Surrogate-model predictions

{"compound": "P63/mcm Zr5Si3(0001) on P41212 TeO2(100)", "method": "surrogate r2SCAN+rVV10", "remark": "this method failed a lab check: work of separation", "work of separation [J/m²]": 4.14}
{"compound": "Ga(010) on CaMoO4(112) (scheelite structure)", "method": "surrogate r2SCAN+rVV10", "remark": "this method failed a lab check: a work of adhesion's change between two substrates", "work of separation [J/m²]": 0.62}
{"compound": "P-31m BaSb2O6(10-11)/P-43m Cu3NbS4(110) interface", "method": "surrogate r2SCAN+rVV10", "work of separation [J/m²]": 0.74}
{"compound": "P6_3/mcm Zr5Al3C(0001)/P4/mmm CoPt(001) interface", "method": "surrogate r2SCAN+rVV10", "work of separation [J/m²]": 4.57}
{"compound": "Immm V3B4(001) on F-43m TbNiSb(100)", "method": "surrogate r2SCAN+rVV10", "remark": "this method failed a lab check: work of separation", "work of separation [J/m²]": 3.07}
{"compound": "Ta2O5(100) with a CuAu(101) overlayer", "method": "surrogate r2SCAN+rVV10", "remark": "this method failed a lab check: a work of adhesion's change between two substrates", "work of separation [J/m²]": 0.82}
{"compound": "P4/nmm SrHCl(001)/Cmc2_1 SrBi2Ta2O9(100) interface", "method": "surrogate r2SCAN+rVV10", "work of separation [J/m²]": 0.53}
{"compound": "P4/mbm V3B2(201)/Pnma LaLuO3(100) interface", "method": "surrogate r2SCAN+rVV10", "remark": "this method failed a lab check: work of separation", "work of separation [J/m²]": 2.47}
{"compound": "P6_3/mmc Hf(10-11)/P6_322 Ni3N(11-21) interface", "method": "surrogate r2SCAN+rVV10", "work of separation [J/m²]": 5.75}
{"compound": "P6_3/mmc NbSe2(0001)/I4_1/amd TaBO4(110) interface", "method": "surrogate r2SCAN+rVV10", "remark": "this method failed a lab check: work of separation", "work of separation [J/m²]": 0.25}
{"compound": "Pm-3m FeCo(110)/F-43m CdSe(100) interface", "method": "surrogate r2SCAN+rVV10", "remark": "this method failed a lab check: work of separation", "work of separation [J/m²]": 1.86}
{"compound": "P-3m1 SnSe2(0001)/F-43m ZnS(111)A interface", "method": "surrogate r2SCAN+rVV10", "work of separation [J/m²]": 0.28}
{"compound": "I4_1/a HfGeO4(001)/F-43m InSb(100) interface", "method": "surrogate r2SCAN+rVV10", "work of separation [J/m²]": 0.38}
{"compound": "P6_3/mmc Ti3SiC2(10-12)/P4_2/mnm MgH2(110) interface", "method": "surrogate r2SCAN+rVV10", "remark": "this method failed a lab check: work of separation", "work of separation [J/m²]": 1.68}
{"compound": "Fm-3m VN(100) on Fm-3m ScSb(100)", "method": "surrogate r2SCAN+rVV10", "work of separation [J/m²]": 1.2}
{"compound": "Fm-3m PaAs(100)/F-43m InP(110) interface", "method": "surrogate r2SCAN+rVV10", "remark": "this method failed a lab check: work of separation", "work of separation [J/m²]": 1.33}
{"compound": "Fm-3m CoSi2(110) on P4/mmm MnIr(112)", "method": "surrogate r2SCAN+rVV10", "work of separation [J/m²]": 4.26}
{"compound": "Fm-3m BaF2(110)/Pm-3m Rb3AuO(110) interface", "method": "surrogate r2SCAN+rVV10", "work of separation [J/m²]": 0.62}
{"compound": "P4/nmm PaAs2(001)/Fddd TiSi2(001) interface", "method": "surrogate r2SCAN+rVV10", "work of separation [J/m²]": 1.87}
{"compound": "Pm-3m Ti3AlN(111) on P63/mmc Cr2AlC(0001)", "method": "surrogate r2SCAN+rVV10", "work of separation [J/m²]": 5.63}
{"compound": "Pm-3m FeCo(110)/I4/mcm TiSb2(101) interface", "method": "surrogate r2SCAN+rVV10", "work of separation [J/m²]": 2.92}
{"compound": "I4/m Ti4O5(101)/Pm-3m RuAl(110) interface", "method": "surrogate r2SCAN+rVV10", "work of separation [J/m²]": 4.16}
{"compound": "Pm-3m Ba3SnO(110)/P6_3/mmc V2AlC(0001) interface", "method": "surrogate r2SCAN+rVV10", "work of separation [J/m²]": 1.34}
{"compound": "P-3m1 BaMg2Sb2(0001)/R3m Sb2TeSe2(0001) interface", "method": "surrogate r2SCAN+rVV10", "work of separation [J/m²]": 0.38}
{"compound": "P6/mmm YSi2(10-10) on Fm-3m ThN(100)", "method": "surrogate r2SCAN+rVV10", "work of separation [J/m²]": 1.94}
{"compound": "Ca(111) on CaO(110) (rock salt structure)", "method": "surrogate r2SCAN+rVV10", "remark": "this method failed a lab check: a work of adhesion's change between two substrates", "work of separation [J/m²]": 1.29}
{"compound": "Pm-3m FeNi3(110)/P3_121 GeO2(10-11) interface", "method": "surrogate r2SCAN+rVV10", "remark": "this method failed a lab check: work of separation", "work of separation [J/m²]": 1.99}
{"compound": "Pnma TiB(001)/Fm-3m NbN(100) interface", "method": "surrogate r2SCAN+rVV10", "work of separation [J/m²]": 4.65}
{"compound": "P4/mmm TaRu(101)/Fm-3m NiO(100) interface", "method": "surrogate r2SCAN+rVV10", "remark": "this method failed a lab check: work of separation", "work of separation [J/m²]": 2.37}
{"compound": "I-43m Pd16S7(110) on Pm-3m NdZn(110)", "method": "surrogate r2SCAN+rVV10", "work of separation [J/m²]": 3.15}
{"compound": "R-3m LiPb(01-12)/I-42d CuAlS2(110) interface", "method": "surrogate r2SCAN+rVV10", "remark": "this method failed a lab check: work of separation", "work of separation [J/m²]": 0.61}
{"compound": "Pm-3n Nb3Ge(100) on Fd-3m Bi2Ru2O7(111)", "method": "surrogate r2SCAN+rVV10", "work of separation [J/m²]": 4.04}